Surrogate-model predictions

Q: What does ML-estimated r2SCAN+rVV10 give for TmTl(110)/HfB₁₂(110)?
A: The ideal work of separation is 3.41 J m-2.

Task: estimate the ML-estimated r2SCAN+rVV10 result for V(110)/Si-ended Mo₅Si₃(110) (W5Si3 structure) (remark: this method has passed no lab check, and failed one on pairs that react).
Answer: ideal work of separation 4.87 J m-2

Task: estimate the ML-estimated r2SCAN+rVV10 result for Ta₂Te₃(201̄)/TaTe₄(100).
Answer: ideal work of separation 0.27 J m-2

Task: estimate the ML-estimated r2SCAN+rVV10 result for P63/mmc Ta2AlC(0001) on I4/mcm Zr2Si(211).
Answer: ideal work of separation 4.54 J m-2

Task: estimate the ML-estimated r2SCAN+rVV10 result for Co(0001)/C-ended Ti₃AlC(111) (antiperovskite structure) (remark: this method has passed no lab check, and failed one on pairs that react).
Answer: ideal work of separation 4.48 J m-2

Task: estimate the ML-estimated r2SCAN+rVV10 result for ErAs(100)/LaNi₂(110).
Answer: ideal work of separation 2.01 J m-2

Task: estimate the ML-estimated r2SCAN+rVV10 result for Fm-3m Pd(111) on P63/mmc PtSb(10-11).
Answer: ideal work of separation 2.8 J m-2

Task: estimate the ML-estimated r2SCAN+rVV10 result for F-43m ErAuSn(110) on P3221 SiO2(10-11).
Answer: ideal work of separation 2.7 J m-2

Q: What does ML-estimated r2SCAN+rVV10 give for Cmcm YGe(010) on Pmmn Cu3Al(100)?
A: The ideal work of separation is 2.41 J m-2.

Q: What does ML-estimated r2SCAN+rVV10 give for YP(100)/AlInAs₂(100) [zincblende (110)] (remark: this method failed a lab check: work of separation)?
A: The ideal work of separation is 1.02 J m-2.

Task: estimate the ML-estimated r2SCAN+rVV10 result for MoN(101̄0)/LiH(100) (remark: this method failed a lab check: work of separation).
Answer: ideal work of separation 1.47 J m-2

Task: estimate the ML-estimated r2SCAN+rVV10 result for I-42d SiO2(100) on R-3 CaMgC2O6(10-14).
Answer: ideal work of separation 1.71 J m-2